At the ML-HSE06 + spin-orbit coupling level, the interface of GaAs₀.₂₅Sb₀.₇₅ with Hg₀.₄₃₇₅Zn₀.₅₆₂₅Se₀.₁₂₅Te₀.₈₇₅, coherently strained to (001)-oriented InP (remark: this method failed a lab check) shows a hole barrier from the first layer into the second of 0.25 eV.
According to ML-DFT (r2SCAN), orthorhombic FeB₂ (iron diboride) in Pnma has an electronic permittivity of 30.6.
At the ML-r²SCAN with HSE06 band edges level, the dinickel silicide–c-BN(110) interface (remark: this method failed a lab check) shows an electron barrier of 2.90 eV.
According to ML-hybrid DFT (HSE06), RbY2AsTe2 in P63/mmc has a shear modulus of 25.7 GPa.
According to ML-r²SCAN+D4, the (101̄7) face of rhombohedral CoNi₄GaTe₂ in R3̄m has a work function of 4.53 eV.
At the ML-r²SCAN+U level, CuSiO3 in R-3 shows a bulk modulus of 88 GPa.
According to ML-r²SCAN on a learned potential's paths, Gd migration by the vacancy mechanism in GdScUO6 in Pmmn (charge: 2, path: the easiest) has a migration barrier of 3.02 eV.
According to ML-r²SCAN+rVV10, copper dialuminide (101)/samarium(0001) (remark: this method failed a lab check) has a work of separation of 2.76 J/m².
According to ML-DFT (r2SCAN), the (0 1 1) face of orthorhombic TaPSe in Immm has a work function of 5.26 eV.
At the ML-hybrid DFT (HSE06) level, amorphous Al–Si–Mg–O (17 at.% Al, 12.6 at.% Si, 9.9 at.% Mg and 60.6 at.% O) (remark: a learned potential made the glass) shows a predicted gap with tail states of 5.30 eV.
At the ML-DFT (r2SCAN) level, the (001) surface of Hf3Mg4In5As3Pt6 in P21/c shows an adsorption energy of H2O by r2SCAN of -0.75 eV.
According to ML-hybrid DFT (HSE06), tetragonal AuTl₅Se₈ in P4̄2m has a predicted band gap of 0.09 eV.
At the ML-r²SCAN+rVV10 level, amorphous Hf–Al–La–O–N (22.4 at.% Hf, 11.8 at.% Al, 5.1 at.% La, 41.9 at.% O and 18.8 at.% N) (remark: a learned potential made the glass) shows a density of 7.67 g/cm³.
According to ML-DFT (r2SCAN), orthorhombic Ti₄Fe₁₅N₄ in Pma2 has an energy of formation of -0.42 eV/atom.
According to ML-r²SCAN+rVV10, strontium nitride iodide (0001)/cadmium fluoride (111) (remark: this method failed a lab check) has a work of separation of 0.31 J/m².
According to ML-DFT (r2SCAN), tetragonal MnPt₉Sn₂ in P4/mmm has a predicted band gap of 0.00 eV.